Task: estimate the ML-r²SCAN+rVV10 result for the 1L Bi₂Te₃/Au(111) interface.
Answer: unrelaxed work of separation 0.75 J/m²

Q: What does ML-r²SCAN+rVV10 give for the 1L PdSe₂/Ni(111) interface?
A: The unrelaxed work of separation is 2.60 J/m².

Q: What does ML-r²SCAN+rVV10 give for the 1L TiS₃/Pd(110) interface?
A: The unrelaxed work of separation is 1.84 J/m².

Q: What does ML-r²SCAN+rVV10 give for the 1L WSe₂/VTe₂ interface?
A: The unrelaxed work of separation is 0.29 J/m².

Task: estimate the ML-r²SCAN+rVV10 result for the 1L SnO/Zn(0001) interface.
Answer: unrelaxed work of separation 0.40 J/m²

Q: What does ML-r²SCAN+rVV10 give for the 1L phosphorene/Ti₂CCl₂ interface?
A: The unrelaxed work of separation is 0.26 J/m².

Q: What does ML-r²SCAN+rVV10 give for the 1L SnS₂/Cu(111) interface?
A: The unrelaxed work of separation is 1.96 J/m².

Task: estimate the ML-r²SCAN+rVV10 result for the 1L ZrS₃/PtTe interface.
Answer: unrelaxed work of separation 0.30 J/m²

Task: estimate the ML-r²SCAN+rVV10 result for the 1L ZrS₃/TiN(100) interface.
Answer: unrelaxed work of separation 1.31 J/m²

Task: estimate the ML-r²SCAN+rVV10 result for monolayer HfS2 on Sn(100).
Answer: unrelaxed work of separation 0.40 J/m²

Task: estimate the ML-r²SCAN+rVV10 result for the 1L PdSe₂/TiC(100) interface.
Answer: unrelaxed work of separation 0.98 J/m²

Task: estimate the ML-r²SCAN+rVV10 result for monolayer HfSe2 on NiSi2(110).
Answer: unrelaxed work of separation 0.36 J/m²

Task: estimate the ML-r²SCAN+rVV10 result for the 1L WSe₂/Pt(110) interface.
Answer: unrelaxed work of separation 1.38 J/m²

Task: estimate the ML-r²SCAN+rVV10 result for monolayer MoSi2N4 on PdBi2.
Answer: unrelaxed work of separation 0.31 J/m²

Q: What does ML-r²SCAN+rVV10 give for the 1L PbI₂/1T-TaSe₂ interface?
A: The unrelaxed work of separation is 0.21 J/m².

Q: What does ML-r²SCAN+rVV10 give for the 1L PtSe₂/Sn(101) interface?
A: The unrelaxed work of separation is 0.48 J/m².

Q: What does ML-r²SCAN+rVV10 give for the 1L PbI₂/Ru(112̄0) interface?
A: The unrelaxed work of separation is 1.76 J/m².

Task: estimate the ML-r²SCAN+rVV10 result for the 1L BiOBr/Ru(101̄0) interface.
Answer: unrelaxed work of separation 0.71 J/m²

Task: estimate the ML-r²SCAN+rVV10 result for the 1L Sb₂Te₃/NiSi₂(110) interface.
Answer: unrelaxed work of separation 0.56 J/m²

Task: estimate the ML-r²SCAN+rVV10 result for the 1L α-In₂Se₃ (tetrahedral In down)/HfTe₂ interface.
Answer: unrelaxed work of separation 0.26 J/m²

Task: estimate the ML-r²SCAN+rVV10 result for the 1L MoSSe (S side down)/ZrSiTe interface.
Answer: unrelaxed work of separation 0.29 J/m²

Q: What does ML-r²SCAN+rVV10 give for the 1L antimonene/AuAl₂(111) interface?
A: The unrelaxed work of separation is 0.87 J/m².

Task: estimate the ML-r²SCAN+rVV10 result for the 1L ZrSe₂/Sb(011̄2) interface.
Answer: unrelaxed work of separation 0.36 J/m²

Task: estimate the ML-r²SCAN+rVV10 result for the 1L MoSSe (Se side down)/HfTe₂ interface.
Answer: unrelaxed work of separation 0.26 J/m²

Q: What does ML-r²SCAN+rVV10 give for the 1L BiOBr/AuIn₂(111) interface?
A: The unrelaxed work of separation is 0.28 J/m².

Task: estimate the ML-r²SCAN+rVV10 result for monolayer MoSSe (Se side down) on TiC(100).
Answer: unrelaxed work of separation 0.45 J/m²

Q: What does ML-r²SCAN+rVV10 give for the 1L GaSe/Zr(0001) interface?
A: The unrelaxed work of separation is 4.58 J/m².

Task: estimate the ML-r²SCAN+rVV10 result for monolayer PtS2 on Cu(110).
Answer: unrelaxed work of separation 1.43 J/m²

Q: What does ML-r²SCAN+rVV10 give for monolayer ZrSe3 on NiSi2(111)?
A: The unrelaxed work of separation is 0.99 J/m².

Task: estimate the ML-r²SCAN+rVV10 result for the 1L PtSe₂/NiSi₂(111) interface.
Answer: unrelaxed work of separation 0.72 J/m²

Task: estimate the ML-r²SCAN+rVV10 result for monolayer WSi2N4 on Pd(111).
Answer: unrelaxed work of separation 0.62 J/m²

Task: estimate the ML-r²SCAN+rVV10 result for monolayer Bi2Te3 on Ag(110).
Answer: unrelaxed work of separation 0.84 J/m²